Approximate values from a learned model:

With ML-r2SCAN shifted to the HSE06 gap, we obtain for rhombohedral Na4Tl3CoO8 (R-3m) a birefringence at 589 nm of 0.25.

Calculations on tetragonal MgV2Ru3 (P4/mmm) with ML-r²SCAN yield an elastic constant (C13) of 120 GPa.

With ML-r2SCAN with HSE06 band edges, we obtain for F_I in rhombohedral Ca3BN2I3 (R32) (in the growth regime where the defect forms most readily) (remark: further charges may be stable) a formation energy with Fermi level at valence band top (charge 0) of 1.39 eV.

With ML-r²SCAN, we obtain for tetragonal TaPt9In2 (P4/mmm) a bulk over shear modulus of 2.80.

With ML-r2SCAN+rVV10, we obtain for tetragonal Sc8Te3PSeS2 (P4/mmm) an interband ε2 (1.5 eV) of 12.7.

With ML-r²SCAN, we obtain for Ba2Cu9Sn (Pmmn) an interband ε2 (1.25 eV) of 28.6.

Calculations on La2ScInN (P4/mmm) with ML-r²SCAN yield an interband ε2 (1 eV) of 22.2.

With ML-r2SCAN shifted to the HSE06 gap, we obtain for K4Li2Ge6O15 (I4/mmm) a refractive index at long wavelengths of 1.62.

With ML-r2SCAN + SOC, we obtain for monoclinic Sr3Ta4Nb3O19F3 (C2) a valence spin splitting of 0.11 meV.

Calculations on triclinic Mg3SiPt2O9 (P1) with ML-r²SCAN yield a hole polaron binding of 214 meV.

Calculations on orthorhombic YSc2Si4 (Cmcm) with ML-r²SCAN yield a net moment of 0.000 μB per atom.

Calculations on monoclinic CrPtRuAl (Pm) with ML-r²SCAN yield an interband ε2 (5 eV) of 9.0.